Surrogate-model predictions

| Compound | Symmetry | System | Method | Result |
|---|---|---|---|---|
| monoclinic HfO2 | P21/c | Fe on Hf's site next to Sc on Hf's site | ML-hybrid DFT (HSE06) | binding energy of the complex (positive = bound) for Fe_Hf^{1-} + Sc_Hf^{1-} -> (Fe_Hf–Sc_Hf)^{2-} -0.17 eV |
| alpha-aluminum(III) oxide | - | chlorine incorporated on the oxygen sublattice neighboring indium incorporated on the aluminum sublattice (Cl_O–In_Al) | surrogate hybrid DFT (HSE06) | binding energy of the complex (positive = bound) for neutral pair from neutral constituents 1.22 eV |
| β-gallium sesquioxide | C2/m, #12 | hafnium incorporated on the gallium sublattice neighboring silicon incorporated on the gallium sublattice (Hf_Ga–Si_Ga) | ML-hybrid DFT (HSE06) | binding energy of the complex (positive = bound) for neutral pair from neutral constituents -0.28 eV |
| 3C-carborundum | F-43m, #216 | silver incorporated on the silicon sublattice neighboring antimony incorporated on the carbon sublattice (Ag_Si–Sb_C) | ML-estimated hybrid DFT (HSE06) | binding energy of the complex (positive = bound) for Ag_Si^{1-} + Sb_C^{1+} -> (Ag_Si–Sb_C)^{0} 1.28 eV |
| wurtzite aluminium nitride | - | arsenic incorporated on the nitrogen sublattice neighboring a nickel interstitial (As_N–Ni_i) | estimated hybrid DFT (HSE06) | binding energy of the complex (positive = bound) for As_N^{1+} + Ni_i^{1+} -> (As_N–Ni_i)^{2+} 0.67 eV |
| ordered Hf0.5Zr0.5O2 | Pc, #7 | iodine incorporated on the oxygen sublattice neighboring indium incorporated on the zirconium sublattice (I_O–In_Zr), ordered arrangement of the alloy atoms | surrogate hybrid DFT (HSE06) | binding energy of the complex (positive = bound) for E_F at the CBM 0.52 eV |